Machine-learning estimates for materials that may not exist (not simulated directly):

monoclinic NaCdGaS3 (C2/c, no. 15) was studied in ML-r2SCAN+rVV10, where its estimated Eg equals 2.4 eV.

The (10-11) surface of Be2Al8SiO16 (R3m) was studied in ML-r²SCAN, where its IP equals 6.7 eV.

The (113) face of tetragonal Pd8Rh2N (P4/mmm, no. 123) was studied in ML-r²SCAN, where its vacuum work function equals 5.1 eV.

ScNiBi(110)/TiS3(001) was studied in ML-r2SCAN+rVV10 (remark: this method failed a lab check), where its ideal work of separation (W_sep) equals 1.3 J/m^2.

Within ML-HSE06 on a learned potential's paths, F migration by the interstitial mechanism in Sn8Ge7TaF48 (Fmmm) (charge: -1, path: the easiest) is found to have an activation barrier for hopping of 0.4 eV.

BaLaAlS4 (P21/m) was studied in ML-r2SCAN+rVV10, where its electron effective mass equals 0.7 m0.

The cesium self-interstitial in monoclinic Cs2Y2PaS6 (C2/m, no. 12) was studied in ML-HSE06 (remark: further charges may be stable), where its donor level (+/0) above Ev equals 2.0 eV.

bilayer AlGeTe was studied in ML-r2SCAN+rVV10 (remark: this method failed a lab check), where its work of adhesion (Wad) equals 0.24 J/m^2.

Within an ML model of the study of a defect (r2SCAN+rVV10, against HSE06's band edges, with one trapped carrier's self-interaction removed), a nitrogen-site vacancy in tetragonal MoBr6N2O23 (I-4c2, no. 120) (remark: further charges may be stable) is found to have a mid-gap defect formation energy in the most favourable chemical-potential limit of 2.3 eV.

amorphous Si43N38Ta19 oxynitride with 50% N was studied in ML-r²SCAN (remark: a learned potential made the glass), where its static k value equals 12.

The (101) surface of RhAu3 (I4/mmm) was studied in ML-r²SCAN, where its E_surf equals 1.3 J/m^2.

Within ML-HSE06, a nitrogen-for-silicon substitution in monoclinic Sr2Si3O8 (P21/c, no. 14) (remark: further charges may be stable) is found to have an acceptor level (0/-) above Ev of 3.1 eV.

MoSbOF9 (P-1) was studied in ML-HSE06, where its optical dielectric constant equals 2.2.

The (11-1) surface of Sc3Nb5Ni2Ge5 (P21/c) was studied in ML-r²SCAN, where its E_surf equals 2.0 J/m^2.

Within ML-r²SCAN, tetragonal BaFeNiP2 (I-4m2, no. 119) is found to have a modulus of rigidity of 44 GPa.

hexagonal Mg6Co3Ni2TeAs6 (P-6m2, no. 187) was studied in ML-r²SCAN, where its plasma frequency equals 2.4 eV.

Within ML-PBEsol, Fe6Ge2Si (Amm2) is found to have a resistivity ρ at 300 K of 51 μΩ cm.

Within ML-r2SCAN+rVV10 with HSE06 band edges, the fluorine self-interstitial in orthorhombic SrHF3 (Pnma, no. 62) (remark: further charges may be stable) is found to have an acceptor level (0/-) above Ev of 3.0 eV.

A magnesium-for-strontium substitution in rhombohedral CdSr(CO3)2 (R-3, no. 148) was studied in ML-HSE06 (remark: further charges may be stable), where its acceptor level (0/-) above Ev equals 5.1 eV.

Vacancy-mediated oxygen self-diffusion in monoclinic Y2O2(TeO3) (P21/c, no. 14) (ion charge: 2, path: the easiest) was studied in ML-HSE06 on a learned potential's paths, where its activation barrier for hopping equals 0.6 eV.

Within ML-r2SCAN+rVV10 with HSE06 band edges, SrTe(100) deposited on AgAlS2(103) is found to have a VBM of SrTe relative to AgAlS2 of 0.9 eV.

Within ML-r2SCAN+rVV10 with HSE06 band edges, BiOBr monolayer in contact with Sb(0001) (remark: this method failed a lab check) is found to have a barrier height ΦBn of -0.2 eV.

Within ML-r²SCAN, the (001) face of tetragonal As7PtMn2Al6 (P4mm, no. 99) is found to have an E_surf of 0.7 J/m^2.

the NbSe3(001)/cubic C(100) contact, lattice match 3 was studied in ML-r2SCAN+rVV10 with HSE06 band edges (remark: this method failed a lab check), where its barrier height ΦBn equals 3.9 eV.